Machine-learning estimates, not calculations

- α-germanium, gallium substitutional adjacent to an oxygen substitutional: estimated HSE06 hybrid DFT E_bind (neutral defects, energy cost of separating the pair) 1.3 eV
- theta-alumina, aluminum-on-oxygen antisite defect adjacent to aluminum-site tungsten: surrogate HSE06 hybrid DFT E_bind (Fermi energy at the valence band edge, energy cost of separating the pair) -4.15 eV
- α-quartz silica (P3₂21), silicon-site germanium adjacent to silicon-site phosphorus: surrogate HSE06 hybrid DFT E_bind (neutral defects, energy cost of separating the pair) 0.66 eV
- cubic yttrium oxide (Ia3̄), oxygen-site iodine adjacent to yttrium-site magnesium: ML-predicted HSE06 hybrid DFT E_bind (neutral defects, energy cost of separating the pair) 5.43 eV
- rutile titanium dioxide (P4₂/mnm), titanium-site molybdenum adjacent to the manganese interstitial: ML-predicted HSE06 hybrid DFT E_bind (Mo_Ti²⁺ + Mnᵢ³⁺ → (Mo_Ti–Mnᵢ)⁵⁺, energy cost of separating the pair) -0.1 eV
- wurtzite aluminum nitride (P6₃mc), aluminum-site tin adjacent to the hydrogen interstitial: ML-HSE06 hybrid DFT E_bind (neutral defects, energy cost of separating the pair) 3.39 eV
- β-Si3N4 (P63/m), Ag on Si's site next to In on Si's site: ML-estimated HSE06 hybrid DFT E_bind (Ag_Si²⁻ + In_Si¹⁻ → (Ag_Si–In_Si)³⁻, energy cost of separating the pair) -0.8 eV
- hexagonal boron nitride, boron-site magnesium adjacent to boron-site nickel: ML-estimated HSE06 hybrid DFT E_bind (Mg_B¹⁻ + Ni_B²⁻ → (Mg_B–Ni_B)³⁻, energy cost of separating the pair) -0.84 eV
- β-Ga2O3 (C2/m), Mo on Ga's site next to Sc on Ga's site: ML-HSE06 hybrid DFT E_bind (neutral defects, energy cost of separating the pair) 0.05 eV
- hexagonal gallium nitride, gallium-site aluminum adjacent to the carbon interstitial: estimated HSE06 hybrid DFT E_bind (Al_Ga⁰ + Cᵢ⁰ → (Al_Ga–Cᵢ)⁰, energy cost of separating the pair) 0.22 eV
- bromellite (beryllium oxide), beryllium monovacancy adjacent to the cobalt interstitial: ML-HSE06 hybrid DFT E_bind (V_Be²⁻ + Coᵢ¹⁺ → (V_Be–Coᵢ)¹⁻, energy cost of separating the pair) 2.71 eV
- MgO (Fm-3m), interstitial F next to interstitial vanadium (V, which isn't a vacancy): ML-estimated HSE06 hybrid DFT E_bind (Fᵢ¹⁻ + vanadiumᵢ²⁺ → (Fᵢ–vanadiumᵢ)¹⁺, energy cost of separating the pair) 1.27 eV
- zinc-blende GaSb (F-43m), Mg on Ga's site next to Si on Ga's site: surrogate HSE06 hybrid DFT E_bind (neutral defects, energy cost of separating the pair) 1.01 eV
- IGZO (P2/m), indium–zinc divacancy, an ordered alloy: estimated HSE06 hybrid DFT E_bind (V_In²⁻ + V_Zn²⁻ → (V_In–V_Zn)⁴⁻, energy cost of separating the pair) -0.73 eV
- hexagonal lanthanum oxide (P3̄m1), lanthanum-site strontium adjacent to lanthanum-site tantalum: estimated HSE06 hybrid DFT E_bind (Sr_La¹⁻ + Ta_La⁰ → (Sr_La–Ta_La)¹⁻, energy cost of separating the pair) 0.21 eV
- cubic scandium oxide, scandium-site hafnium adjacent to scandium-site zirconium: surrogate HSE06 hybrid DFT E_bind (Hf_Sc⁰ + Zr_Sc¹⁻ → (Hf_Sc–Zr_Sc)¹⁻, energy cost of separating the pair) 0.41 eV
- diamond cubic Si (Fd-3m), P on Si's site next to Pd on Si's site: ML-HSE06 hybrid DFT E_bind (P_Si¹⁺ + Pd_Si⁰ → (P_Si–Pd_Si)¹⁺, energy cost of separating the pair) 0.54 eV
- zinc-blende indium phosphide (F4̄3m), indium-site boron adjacent to indium-site lanthanum: ML-estimated HSE06 hybrid DFT E_bind (Fermi energy at the conduction band edge, energy cost of separating the pair) 0.25 eV
- calcium fluoride (Fm3̄m), fluorine-site oxygen adjacent to the beryllium interstitial: ML-estimated HSE06 hybrid DFT E_bind (O_F¹⁺ + Beᵢ²⁺ → (O_F–Beᵢ)³⁺, energy cost of separating the pair) -0.84 eV
- monoclinic ZrO2 (P21/c), Nb on Zr's site next to interstitial K: surrogate HSE06 hybrid DFT E_bind (neutral defects, energy cost of separating the pair) 1.19 eV
- tetragonal strontium titanate, strontium-site arsenic adjacent to titanium-site silicon: ML-predicted HSE06 hybrid DFT E_bind (neutral defects, energy cost of separating the pair) 0.04 eV
- α-tin monoxide, tin-site boron adjacent to the fluorine interstitial: ML-estimated HSE06 hybrid DFT E_bind (neutral defects, energy cost of separating the pair) 0.99 eV
- wurtzite zinc oxide (P6₃mc), zinc-site aluminum adjacent to zinc-site barium: surrogate HSE06 hybrid DFT E_bind (Al_Zn¹⁺ + Ba_Zn⁰ → (Al_Zn–Ba_Zn)¹⁺, energy cost of separating the pair) 0.14 eV
- 4H-silicon carbide, silicon-site boron adjacent to the cobalt interstitial: surrogate HSE06 hybrid DFT E_bind (B_Si¹⁻ + Coᵢ²⁺ → (B_Si–Coᵢ)¹⁺, energy cost of separating the pair) 2.19 eV
- c-indium oxide, oxygen-site gallium adjacent to the chromium interstitial: surrogate HSE06 hybrid DFT E_bind (Ga_O³⁺ + Crᵢ²⁺ → (Ga_O–Crᵢ)⁵⁺, energy cost of separating the pair) -1.12 eV
- monoclinic HfO2 (P21/c), interstitial Cr next to interstitial Li: ML-predicted HSE06 hybrid DFT E_bind (Crᵢ¹⁺ + Liᵢ¹⁺ → (Crᵢ–Liᵢ)²⁺, energy cost of separating the pair) -0.09 eV
- rhombohedral lanthanum aluminate, oxygen-site iodine adjacent to the carbon interstitial: surrogate HSE06 hybrid DFT E_bind (neutral defects, energy cost of separating the pair) 2 eV
- alpha-quartz GeO2 (P3121), Ba on Ge's site next to Mg on Ge's site: ML-predicted HSE06 hybrid DFT E_bind (neutral defects, energy cost of separating the pair) 3.27 eV
- HfZrO4 (Pc), Na on Hf's site next to interstitial Li, an ordered alloy: surrogate HSE06 hybrid DFT E_bind (Na_Hf⁰ + Liᵢ¹⁺ → (Na_Hf–Liᵢ)¹⁺, energy cost of separating the pair) 0.5 eV
- zinc-blende gallium phosphide (F4̄3m), phosphorus-site oxygen adjacent to the beryllium interstitial: ML-estimated HSE06 hybrid DFT E_bind (O_P¹⁺ + Beᵢ⁰ → (O_P–Beᵢ)¹⁺, energy cost of separating the pair) 1.73 eV
- zinc-blende GaAs (F-43m), Ga on As's site next to interstitial Ni: ML-HSE06 hybrid DFT E_bind (Ga_As²⁻ + Niᵢ⁰ → (Ga_As–Niᵢ)²⁻, energy cost of separating the pair) 0.47 eV
- Si2N2O (Cmc21), Cl on N's site next to Li on Si's site: surrogate HSE06 hybrid DFT E_bind (Cl_N²⁺ + Li_Si³⁻ → (Cl_N–Li_Si)¹⁻, energy cost of separating the pair) 4.46 eV